spinel Mn2ZnO4; ML-HSE06; estimated band gap: 2.82 eV
BaGa5 in P6/mmm, neutral Ga vacancy, Ga-rich; ML-r2SCAN; E_f: 0.01 eV
BiNiAs2 (bismuth nickel arsenide) in P3m1; ML-r²SCAN+rVV10; formation energy: -0.08 eV atom⁻¹
MgTiF6 (magnesium titanium fluoride) in Fm-3m; ML-r2SCAN; static k value: 6.14
interface between Cu3Au(111) and KTaO3(110); ML-r²SCAN+rVV10 (remark: this method failed a lab check); work of separation W_sep: 0.75 J m⁻²
LiO2 (lithium oxide) in C2/c; ML-HSE06+D3; estimated band gap: 2.37 eV
ordered W0.5Mo0.5Se1.5S0.5 in Pmn2_1; ML-r²SCAN+rVV10; effective mass of holes: 0.95 m_e
amorphous Y67Sr33 oxynitride with 37% N; ML-r²SCAN+rVV10 (remark: a learned potential made the glass); ΔEf: -2.65 eV atom⁻¹